Calculated results with some random noise added

formula  symmetry  system  functional  remark  result
low quartz (silicon(IV) oxide)  -  Mg–Mg defect pair (Mg_Si–Mg_Si)  approximate hybrid DFT (HSE06)  Mg_Si–Mg_Si can rearrange into a lower defect  transition level above valence band (0/-1) 2.99 eV
4H-carborundum  -  C–vacancy defect pair (C_Si–V_Si)  approximate hybrid DFT (HSE06)  C_Si–v_Si can rearrange into a lower defect  transition level above valence band (-2/-3) 3.01 eV
m-hafnium(IV) oxide  -  La–Zr defect pair (La_Hf–Zr_Hf)  approximate hybrid DFT (HSE06)  -  transition level above valence band (+2/+1) 0.1 eV
HfZrO4  Pc  La on Zr's site next to Ta on Hf's site, an ordered alloy  approximate hybrid DFT (HSE06)  -  transition level above valence band (+1/0) 0.56 eV
beta-gallium sesquioxide  C2/m  Mg–Si defect pair (Mg_Ga–Si_Ga)  approximate hybrid DFT (HSE06)  -  transition level above valence band (+1/0) 0.54 eV
zinc-blende gallium monophosphide  F-43m  vacancy–H defect pair (V_Ga–H_i)  approximate hybrid DFT (HSE06)  -  transition level above valence band (0/-1) 0.33 eV
alpha-aluminum(III) oxide  -  Ca–Ge defect pair (Ca_Al–Ge_Al)  approximate hybrid DFT (HSE06)  -  transition level above valence band (+1/0) 0.6 eV
rutile SnO2  P42/mnm  Sb on Sn's site next to Zn on Sn's site  approximate hybrid DFT (HSE06)  -  transition level above valence band (0/-1) 0.56 eV
B1 magnesium monoxide  -  Al–vacancy defect pair (Al_Mg–V_Mg)  approximate hybrid DFT (HSE06)  -  transition level above valence band (0/-1) 0.42 eV
Si2N2O  Cmc21  N vacancy  approximate hybrid DFT (HSE06)  v_N can rearrange into a lower defect; at or just beyond a band edge in HSE06  transition level above valence band (-2/-3) 7.08 eV
calcium difluoride  Fm-3m  La at the Ca position  approximate hybrid DFT (HSE06)  the host may rearrange around La_Ca(-1); the host may rearrange around La_Ca(-2); some electrons of La_Ca(-2) may be the host's own; a lower state of La_Ca(-2) may be missing  transition level above valence band (-1/-2) 8.75 eV
m-zirconium(IV) oxide  -  Nb–Si defect pair (Nb_Zr–Si_Zr)  approximate hybrid DFT (HSE06)  -  transition level above valence band (+1/0) 4.65 eV